* Rh2MoGa4Al8Mn9 (P4/mmm): ML-DFT (r2SCAN) density of states at the Fermi energy 0.42 per eV per atom
* Al9Zn4Ca11 (Cmmm): ML-DFT (r2SCAN) density of states at the Fermi energy 0.44 per eV per atom
* Ba4Ca3Sb12Ru4 (Cmmm): ML-DFT (r2SCAN) density of states at the Fermi energy 0.43 per eV per atom
* As2Bi (P4/nmm): ML-r²SCAN+rVV10 density of states at the Fermi energy 0.36 per eV per atom
* Ba2NaAl3Cd2SiPt4 (I4mm): ML-DFT (r2SCAN) density of states at the Fermi energy 0.46 per eV per atom
* Cu7Ag12Mg2 (C2/m): ML-DFT (r2SCAN) density of states at the Fermi energy 0.27 per eV per atom
* GaPtPdZr (I-4m2): ML-DFT (r2SCAN) density of states at the Fermi energy 0.24 per eV per atom
* Bi4SnIn15 (P4/mmm): ML-r²SCAN+rVV10 density of states at the Fermi energy 0.46 per eV per atom
* Au3Ir3Zn5Al5La2 (P4_2/mnm): ML-DFT (r2SCAN) density of states at the Fermi energy 0.35 per eV per atom
* Ca2BN (Pnma): ML-DFT (r2SCAN) density of states at the Fermi energy 0.31 per eV per atom
* MoSc2C2 (C2/c): ML-DFT (r2SCAN) density of states at the Fermi energy 0.43 per eV per atom
* Mn4GaAlN2 (P4/nmm): ML-DFT (r2SCAN) density of states at the Fermi energy 0.36 per eV per atom
* Zr3Al2 (Immm): ML-DFT (r2SCAN) density of states at the Fermi energy 0.8 per eV per atom
* MgNiCa2O6 (P2_1/m): ML-r²SCAN+U density of states at the Fermi energy 0.24 per eV per atom
* FeGaB (R-3m): ML-DFT (r2SCAN) density of states at the Fermi energy 0.31 per eV per atom
* YbCsSe2 (P6_3/mmc): ML-r²SCAN+rVV10 density of states at the Fermi energy 0.68 per eV per atom
* AgPt2Sr6 (P-31m): ML-DFT (r2SCAN) density of states at the Fermi energy 0.49 per eV per atom
* CrBe4Mg3 (P2/m): ML-DFT (r2SCAN) density of states at the Fermi energy 0.25 per eV per atom
* SnInPd (Fmmm): ML-DFT (r2SCAN) density of states at the Fermi energy 0.35 per eV per atom
* GaNi4La (Cmmm): ML-DFT (r2SCAN) density of states at the Fermi energy 0.49 per eV per atom
* Co3Pd (I4/mmm): ML-DFT (r2SCAN) density of states at the Fermi energy 0.68 per eV per atom
* Sn6TaHf2 (C222): ML-DFT (r2SCAN) density of states at the Fermi energy 0.32 per eV per atom
* Ir4Pr3Si4 (Immm): ML-DFT (r2SCAN) density of states at the Fermi energy 0.47 per eV per atom
* MgSeGa4 (Pmma): ML-DFT (r2SCAN) density of states at the Fermi energy 0.23 per eV per atom